| Compound | Space group | Case | Method | Remark | Result |
|---|---|---|---|---|---|
| Mg3Ir2In | Cmmm | - | ML-r²SCAN | - | intraband plasma frequency 5.22 eV |
| triclinic K₄Yb₃Sc₉O₂₀ | P1̄, #2 | - | ML-r²SCAN | - | bulk modulus B0 116 GPa |
| cubic ordered Zr₀.₅Ti₀.₅Cu₂ | F4̄3m, #216 | (100)-oriented surface | ML-r²SCAN | - | WF 4.12 eV |
| orthorhombic SrCaSi (101)/rhombohedral NaInS₂ (101̄4) interface, fit 3 | - | - | ML-r²SCAN+rVV10 with HSE06 band edges | - | VBM of the film relative to the substrate 2.19 eV |
| Ca2InSn5 | Pmma | - | ML-r²SCAN | - | estimated bandgap 0.00 eV |
| orthorhombic Sr₃Ni₂Si₃ | Cmcm, #63 | - | ML-r²SCAN, quasi-harmonic to first order | - | average linear CTE at room temperature (r2SCAN) 14.8 ppm/K |
| cubic Y | Im3̄m, #229 | Sr as a dilute alloying solute | ML-r²SCAN | - | solution energy E_sol (elemental solute reference) 0.86 eV |
| tetragonal ordered MgSe₀.₅S₀.₅ | I4̄2d, #122 | (110)-oriented surface | ML-r²SCAN | - | ionisation energy 6.54 eV |
| TiO2-terminated SrTiO₃ (001) (cubic perovskite structure)/Al (001) interface | - | - | ML-r²SCAN+rVV10 | this method failed a lab check | work of separation 1.40 J/m2 |
| hexagonal C (0001)/rhombohedral B (112̄0) stack | - | - | ML-r²SCAN+rVV10 | this method failed a lab check | work of separation 0.47 J/m2 |
| orthorhombic ZnAlIrO₄ | Imma, #74 | (112)-oriented surface | ML-r²SCAN | - | ionisation energy 4.88 eV |
| cubic ScTa₃C₃ | I4₁32, #214 | - | ML-r²SCAN | - | ΔEf -0.76 eV per atom |
| rhombohedral La₃PS₃ | R3c, #161 | - | ML-r²SCAN, quasi-harmonic to first order | - | average linear CTE at room temperature (r2SCAN) 13.0 ppm/K |
| monoclinic Li₅Cd₄Y₂VS₁₂ | P2, #3 | - | ML-HSE | - | estimated bandgap 1.44 eV |
| crystalline Ti₃Ir/ZrO₂ interface | - | - | ML-r²SCAN | a learned potential made the glass | unrelaxed work of separation 4.70 J/m2 |
| tetragonal La₂ScZnO | P4/mmm, #123 | neutral vacancy on the O sublattice (VO), O-rich | ML-r²SCAN | - | defect formation enthalpy ΔHf 6.89 eV |
| LiGeSbO5 | C2/c | - | ML-HSE | - | electronic dielectric constant 3.22 |
| YB₂/c-BN (001) | - | - | ML-r²SCAN | - | interfacial energy σ 3.37 J/m2 |
| orthorhombic BaPd (010)/orthorhombic KO (110) stack | - | - | ML-r²SCAN+rVV10 | this method failed a lab check | work of separation 0.54 J/m2 |
| La in Pt at 600 K | - | - | ML-r²SCAN | - | free energy of solute segregation to grain boundaries -1.40 eV |
| rhombohedral YAu₈Sc₇S₁₆ | R3̄m, #166 | - | ML-r²SCANh | without LO-TO splitting | highest Γ-point phonon frequency 421 1/cm |
| triclinic Zn₂FeWO₆ | P1, #1 | neutral vacancy on the O sublattice (VO), O-rich | ML-r²SCAN | - | defect formation enthalpy ΔHf 4.54 eV |
| orthorhombic Ba₃Nb₄Ag₃C₅ | Immm, #71 | (001)-oriented surface | ML-r²SCAN | - | surface energy per unit area 0.42 J/m2 |
| orthorhombic TiIn₃GaPtS₈ | Pmm2, #25 | - | ML-r²SCAN | without LO-TO splitting | highest Γ-point phonon frequency 399 1/cm |